* CSi(100) surface [P2_1]: ML-r²SCAN ionization potential 5.46 eV
* NiGe/AlGaN2 (000-1) interface: ML-r²SCAN with HSE06 band edges (remark: this method failed a lab check) n-type Schottky barrier 1.89 eV
* KCaO2 [Cmcm]: ML-r²SCAN (remark: without LO-TO splitting) top zone-centre optical mode 668 cm⁻¹
* GaHfGe2 [P4/nmm]: ML-r²SCAN compression modulus 111 GPa
* crystalline SrVN2 in contact with Al2O3: ML-r²SCAN (remark: a learned potential made the glass; this method failed a lab check) effective work function (EWF) 3.43 eV
* La0.5Bi0.5Al0.25Sc0.75O3/PbTiO3 on LaScO3(001): an ML model of a dielectric-dependent hybrid+SOC (remark: this method failed a lab check) conduction band step from La0.5Bi0.5Al0.25Sc0.75O3 to PbTiO3 -1.03 eV
* amorphous Ge23As49Ga28: ML-r²SCAN (remark: a learned potential made the glass) static dielectric constant 18.1
* RaTe2F10 [C2/c]: ML-HSE ε_∞ 2.45
* LiCl [Fm-3m], (311) surface, from the bulk band edges: ML-HSE ionization potential 8.19 eV
* melt-quenched amorphous Se-Sb-Ge-Te (29 at.% Sb, 22 at.% Ge and 9 at.% Te, balance Se): ML-r²SCAN+D3 (remark: a learned potential made the glass) energy of formation -0.08 eV atom⁻¹
* CdPb2Br6 [C2/m]: ML-r²SCAN+rVV10 formation energy -1.03 eV atom⁻¹
* Pr3Fe5O12 [I-43m]: ML-r²SCAN compression modulus 145 GPa
* V2Ga5/GaN (0001) interface: ML-r²SCAN with HSE06 band edges (remark: this method failed a lab check) n-type Schottky barrier 1.34 eV
* melt-quenched amorphous silicon aluminum phosphorus oxide (Si0.58Al0.25P0.17O1.96): ML-r²SCAN with HSE06's shift (remark: a learned potential made the glass; this method failed a lab check) predicted optical band gap (Tauc) 7.16 eV
* Pb2ThO4 [P2/c]: ML-r²SCAN+U formation energy -2.47 eV atom⁻¹
* Mg5Mn2O8 [Cmcm]: ML-r²SCAN+U formation energy -2.68 eV atom⁻¹